Estimates, from a fitted model

# ML-estimated band gap [eV]; ML-estimated volume per atom [Å³]; ML-estimated formation enthalpy [eV per atom]
Ca₁.₉₂Gd₀.₀₈MnO₄: 1.69, 11.62, -2.8
Na₂In₂SiSe₆ (Cc, No. 9): 2.63, 27.8, -0.9
I2CuPTe4: 1.11, 34.0, -0.09
FCl3: 3.49, 24.5, -0.39
Ce₂CBrN₃: 2.65, 18.36, -1.5
K₄S₄Zr: 3.27, 30.7, -1.6
CsAg₂Br₃: 3.57, 32.8, -1.0
Ba1.52K2.48Ga4Si19: 0.95, 21.2, -0.14
In₀.₂Tl₀.₈Sb₂Se₄Br: 1.32, 28.6, -0.36
Y₁.₉₈Eu₀.₀₂O₂S: 4.74, 16.35, -3.7
Ca₂As: 0.70, 27.0, -1.1
Rb₂Co₀.₉₅Pd₀.₀₅H₄ (Pnma, No. 62): 2.37, 18.84, -0.21
Cs₂GeH₆ (Fm3̄m, No. 225): 3.32, 19.16, -0.19
AlAs0.99Bi0.01: 2.10, 22.8, -0.58
Br₄K₆Se (R3̄c, No. 167): 3.70, 36.3, -1.8
Nd₀.₉₂Ga₀.₀₈ZnAsO (P4/nmm, No. 129): 1.79, 18.02, -1.9
La₁.₅Eu₀.₅NiPbO₆: 1.84, 13.14, -2.5
Hg3Bi2(SeCl4)2: 3.09, 27.3, -0.80
K₂Hg₃S₄: 2.53, 26.3, -0.68
CsNbCuO₄: 2.37, 16.87, -2.2
RbSnPO₅: 4.75, 14.40, -2.4
NaNb0.11Ta0.89O3: 3.79, 12.10, -2.8
Cd₀.₉₆Be₀.₀₄Te: 1.61, 32.8, -0.49
Sb₂Te₂Se₀.₈₅O₀.₁₅: 0.41, 29.7, -0.19